Li5CuNi2YbIrO10 (space group C2, monoclinic) was studied in ML-DFT (r2SCAN), where its shear modulus μ equals 64 GPa.
Y2Tl2CuSbAu5 (space group Cmmm, orthorhombic) was studied in ML-DFT (r2SCAN), where its room-temperature resistivity equals 36.4 micro-ohm cm.
LiGaSeS (space group I212121, orthorhombic) was studied in ML-DFT (r2SCAN), where its high-frequency dielectric constant equals 4.94.
Within ML-r²SCAN+rVV10 with HSE06 band edges, monolayer MoS2/Ru(10-10) (remark: this method failed a lab check) is found to have an electron injection barrier of 0.83 eV.
Cs3BAs2 (space group C2/c, monoclinic) was studied in ML-r²SCAN+rVV10, where its CBM effective mass equals 0.68 m_0.
Within ML-r²SCAN+rVV10, a film of Ta2Se(001) (P4/nmm) on LaTe(100) (Fm-3m) (remark: this method failed a lab check) is found to have an ideal work of separation (W_sep) of 0.75 J/m².
Within ML-r²SCANh, Sc5PSe6 (space group P1, triclinic) is found to have an estimated band gap Eg of 1.20 eV.
Pr4GaGe3 (space group Pmm2, orthorhombic) was studied in ML-DFT (PBEsol) (remark: 4f levels left out), where its estimated band gap Eg equals 0.00 eV.
SrPuThS5 (space group C2/c, monoclinic) was studied in ML-DFT (r2SCAN), where its CBM effective mass equals 13.7 m_0.
the interface between a-Ho0.6Hf0.4O1.7 and 4H-SiC was studied in ML-r²SCAN with hybrid band edges (remark: a learned potential made the glass; this method failed a lab check; 4f levels left out), where its CBO (Ho0.6Hf0.4O1.7 relative to 4H-SiC) equals 0.33 eV.
Ni3IrSe4 (space group I-42m, tetragonal) was studied in ML-DFT (r2SCAN), where its ħω_p (r²SCAN) equals 2.51 eV.
Within ML-DFT (r2SCAN), a CrMo4(001) slab (space group Fmmm, orthorhombic) is found to have a workfunction of 4.56 eV.
Within ML-DFT (r2SCAN), the (11-20) surface of NaNbF6 (space group R-3) (from the bulk band edges) is found to have an ionization energy of 10.65 eV.
Within ML-r²SCAN+rVV10, amorphous La55Ta45 oxide (remark: a learned potential made the glass) is found to have a formation energy per atom of -3.49 eV atom⁻¹.
Ni9Pt2Ge (space group P4/mmm, tetragonal) was studied in ML-DFT (r2SCAN), where its formation energy equals -0.10 eV atom⁻¹.
Within ML-r²SCAN+rVV10, a C14H10O4S2(10-1) slab (space group C2/c, monoclinic) (from the bulk band edges) is found to have an ionization energy of 5.44 eV.
Within ML-r²SCAN+D3, non-crystalline SbTeSe (atomic ratio Sb:Te:Se = 18:49:33) (remark: a learned potential made the glass) is found to have a formation energy per atom of 0.00 eV atom⁻¹.
Within ML-DFT (r2SCAN), a dilute Nb impurity in Ru (space group P63/mmc, hexagonal) is found to have a ΔH_sol (elemental solute reference) of -0.55 eV.
Within ML-DFT (r2SCAN), LaAg4In (space group F-43m, cubic) is found to have an incompressibility of 84 GPa.
Ti2ZnNi12Ag (space group Cc, monoclinic) was studied in ML-DFT (r2SCAN), where its incompressibility equals 198 GPa.
Within ML-r²SCAN+rVV10, La7ScAu6S2 (space group Pm) is found to have a formation energy of -1.20 eV atom⁻¹.
Within ML-r²SCAN with HSE06's shift, non-crystalline GeTeSe (atomic ratio Ge:Te:Se = 17:52:31) (remark: a learned potential made the glass; this method failed a lab check) is found to have an estimated optical gap E_opt from Tauc extrapolation of 0.86 eV.
Within ML-r²SCAN+rVV10, non-crystalline B–Zn–Si–O (18.4 at.% B, 16.3 at.% Zn, 7.1 at.% Si and 58.2 at.% O) (remark: a learned potential made the glass) is found to have an elastic modulus (E) of 61 GPa.
the interface between a-GdO0.91N0.39 and GaN was studied in ML-r²SCAN with hybrid band edges (remark: a learned potential made the glass; this method failed a lab check), where its CBO (Gd1O0.91N0.39 relative to GaN) equals 0.67 eV.